Output of a DFT surrogate for known or invented materials (not simulated directly):

When an aluminum vacancy (V(Al)) in triclinic Ga7AlO12 (space group No. 2) (at the chemical potential limit most favorable to the defect) is calculated with ML-r²SCAN with HSE06 band edges (remark: further charges may be stable), the formation energy with Fermi level at valence band top (charge +1) is 5.5 eV.
We ran ML-r²SCAN with HSE06 band edges on hydrogen at an interstitial site (H(i)) in orthorhombic CoAsS (space group No. 31) (at the chemical potential limit most favorable to the defect) (remark: further charges may be stable) and found that its formation energy with Fermi level at valence band top (charge +1) is 1.6 eV.
We ran ML-r²SCAN with HSE06 band edges on an antimony-on-germanium substitution (Sb(Ge)) in rhombohedral CuGePS (space group No. 160) (at the chemical potential limit most favorable to the defect) (remark: further charges may be stable) and found that its formation energy with Fermi level at valence band top (charge +1) is 1.1 eV.
When a hydrogen-on-tellurium substitution (H(Te)) in orthorhombic Ag2HgSiTe4 (space group No. 31) (at the chemical potential limit most favorable to the defect) is calculated with ML-r²SCAN with HSE06 band edges (remark: further charges may be stable), the formation energy with Fermi level at valence band top (charge +1) is 1.9 eV.
When a hydrogen-on-selenium substitution (H(Se)) in monoclinic NpCuSe2 (space group No. 14) (at the chemical potential limit most favorable to the defect) is calculated with ML-r²SCAN with HSE06 band edges (remark: further charges may be stable), the formation energy with Fermi level at valence band top (charge +1) is 2.2 eV.
When a fluorine-on-oxygen substitution (F(O)) in tetragonal TbPO4 (space group No. 141) (at the chemical potential limit most favorable to the defect) is calculated with ML-r²SCAN with HSE06 band edges (remark: further charges may be stable), the formation energy with Fermi level at valence band top (charge +1) is -2.5 eV.
We ran ML-r²SCAN with HSE06 band edges on a sulfur vacancy (V(S)) in rhombohedral CdS (space group No. 160) (at the chemical potential limit most favorable to the defect) (remark: further charges may be stable) and found that its formation energy with Fermi level at valence band top (charge +1) is 0.4 eV.
When In vacancy in GaInP2 (space group R3m) (in the growth that favours it most) is calculated with ML-r²SCAN with HSE06 band edges (remark: further charges may be stable), the formation energy with Fermi level at valence band top (charge +1) is 1.9 eV.
When Se on As's site in SnAs4Se8 (space group F-43m) (in the growth that favours it most) is calculated with ML-r²SCAN+rVV10 with HSE06 band edges (remark: further charges may be stable), the formation energy with Fermi level at valence band top (charge +1) is 0.4 eV.
When a niobium-on-molybdenum substitution (Nb(Mo)) in trigonal LiInMo3O8 (space group No. 156) (at the chemical potential limit most favorable to the defect) is calculated with ML-r²SCAN with HSE06 band edges (remark: further charges may be stable), the formation energy with Fermi level at valence band top (charge +1) is 0.7 eV.
When a zinc-on-yttrium substitution (Zn(Y)) in orthorhombic YVO4 (space group No. 63) (at the chemical potential limit most favorable to the defect) is calculated with ML-r²SCAN with HSE06 band edges (remark: further charges may be stable), the formation energy with Fermi level at valence band top (charge +1) is 1.4 eV.
We ran ML-r²SCAN with HSE06 band edges on an oxygen-on-fluorine antisite defect (O(F)) in hexagonal BaAl(RhO3)F2 (space group No. 190) (at the chemical potential limit most favorable to the defect) (remark: further charges may be stable) and found that its formation energy with Fermi level at valence band top (charge +1) is 0.3 eV.
We ran ML-r²SCAN with HSE06 band edges on an arsenic-on-silicon substitution (As(Si)) in tetragonal BeZnSi2P4 (space group No. 82) (at the chemical potential limit most favorable to the defect) (remark: further charges may be stable) and found that its formation energy with Fermi level at valence band top (charge +1) is -0.1 eV.
When a lanthanum-on-mercury substitution (La(Hg)) in tetragonal Mg3HgTe4 (space group No. 121) (at the chemical potential limit most favorable to the defect) is calculated with ML-r²SCAN+rVV10 with HSE06 band edges (remark: further charges may be stable), the formation energy with Fermi level at valence band top (charge +1) is 0.4 eV.
We ran ML-r²SCAN with HSE06 band edges on an aluminum-on-zinc substitution (Al(Zn)) in tetragonal MgZnS2 (space group No. 115) (at the chemical potential limit most favorable to the defect) (remark: further charges may be stable) and found that its formation energy with Fermi level at valence band top (charge +1) is -2.5 eV.
We ran ML-r²SCAN with HSE06 band edges on Pb on Bi's site in LuBiO3 (space group Pnma) (in the growth that favours it most) (remark: further charges may be stable) and found that its formation energy with Fermi level at valence band top (charge +1) is -0.1 eV.
When an oxygen-on-phosphorus substitution (O(P)) in monoclinic Mg3BiAs4P11 (space group No. 8) (at the chemical potential limit most favorable to the defect) is calculated with ML-r²SCAN+rVV10 with HSE06 band edges (remark: further charges may be stable), the formation energy with Fermi level at valence band top (charge +1) is 1.9 eV.
We ran ML-r²SCAN+rVV10 with HSE06 band edges on an iron-on-magnesium substitution (Fe(Mg)) in tetragonal MgHgCd2Se4 (space group No. 121) (at the chemical potential limit most favorable to the defect) (remark: further charges may be stable) and found that its formation energy with Fermi level at valence band top (charge +1) is -0.7 eV.
When C on N's site in Ca3AlN3 (space group P21/c) (in the growth that favours it most) is calculated with ML-r²SCAN with HSE06 band edges (remark: further charges may be stable), the formation energy with Fermi level at valence band top (charge +1) is 1.6 eV.
When an indium-on-cadmium substitution (In(Cd)) in orthorhombic CdSnAsP (space group No. 24) (at the chemical potential limit most favorable to the defect) is calculated with ML-r²SCAN+rVV10 with HSE06 band edges (remark: further charges may be stable), the formation energy with Fermi level at valence band top (charge +1) is -0.4 eV.
When an oxygen-on-phosphorus substitution (O(P)) in triclinic PtSi3P2 (space group No. 1) (at the chemical potential limit most favorable to the defect) is calculated with ML-r²SCAN with HSE06 band edges (remark: further charges may be stable), the formation energy with Fermi level at valence band top (charge +1) is 2.0 eV.
We ran ML-r²SCAN with HSE06 band edges on Ru on Ni's site in Ni2Y2O5 (space group C2/m) (in the growth that favours it most) (remark: further charges may be stable) and found that its formation energy with Fermi level at valence band top (charge +1) is -0.6 eV.
When a protactinium-on-boron substitution (Pa(B)) in monoclinic NaPbB5O9 (space group No. 14) (at the chemical potential limit most favorable to the defect) is calculated with ML-r²SCAN with HSE06 band edges (remark: further charges may be stable), the formation energy with Fermi level at valence band top (charge +1) is -0.2 eV.
We ran ML-r²SCAN with HSE06 band edges on N on O's site in BaAl2Sb2O7 (space group R32) (in the growth that favours it most) (remark: further charges may be stable) and found that its formation energy with Fermi level at valence band top (charge +1) is 3.4 eV.
We ran ML-r²SCAN with HSE06 band edges on a carbon-on-arsenic substitution (C(As)) in trigonal CaMg2As2 (space group No. 164) (at the chemical potential limit most favorable to the defect) (remark: further charges may be stable) and found that its formation energy with Fermi level at valence band top (charge +1) is 2.7 eV.
We ran ML-r²SCAN with HSE06 band edges on a fluorine-on-sulfur substitution (F(S)) in trigonal CuScS2 (space group No. 156) (at the chemical potential limit most favorable to the defect) (remark: further charges may be stable) and found that its formation energy with Fermi level at valence band top (charge +1) is 0.4 eV.
We ran ML-r²SCAN+rVV10 with HSE06 band edges on F on S's site in RbSbS2 (space group P-1) (in the growth that favours it most) (remark: further charges may be stable) and found that its formation energy with Fermi level at valence band top (charge +1) is -0.6 eV.
We ran ML-r²SCAN with HSE06 band edges on interstitial H in GaAl2As3 (space group Cc) (in the growth that favours it most) (remark: further charges may be stable) and found that its formation energy with Fermi level at valence band top (charge +1) is 1.2 eV.
We ran ML-r²SCAN with HSE06 band edges on C on O's site in LiAlO2 (space group I-42d) (in the growth that favours it most) (remark: further charges may be stable) and found that its formation energy with Fermi level at valence band top (charge +1) is 1.5 eV.
When Li on Zn's site in Cd4ZnSe5 (space group R3m) (in the growth that favours it most) is calculated with ML-r²SCAN+rVV10 with HSE06 band edges (remark: further charges may be stable), the formation energy with Fermi level at valence band top (charge +1) is 1.2 eV.
We ran ML-r²SCAN with HSE06 band edges on a zinc vacancy (V(Zn)) in orthorhombic Ca2ZnS3 (space group No. 62) (at the chemical potential limit most favorable to the defect) (remark: further charges may be stable) and found that its formation energy with Fermi level at valence band top (charge +1) is 1.3 eV.
When F on O's site in Na14Cd2O9 (space group P-3) (in the growth that favours it most) is calculated with ML-r²SCAN with HSE06 band edges (remark: further charges may be stable), the formation energy with Fermi level at valence band top (charge +1) is -1.6 eV.